Li9Sc6Cd6In15Ge4 (R3) by ML-DFT (r2SCAN) => single-crystal elastic constant C11 103 GPa
Ti2BiTlO6 (No. 160), (11-20) surface by ML-DFT (r2SCAN) => estimated surface bandgap Eg 2.34 eV
BaRbAsS4 (No. 11) by ML-r²SCAN with spin–orbit coupling => spin-splitting coefficient αCB 0.0000 eV Å
Sr2Sc3 (R-3m) by ML-DFT (r2SCAN) => interband part of Im ε(ω) at a photon energy of 3 eV 5.57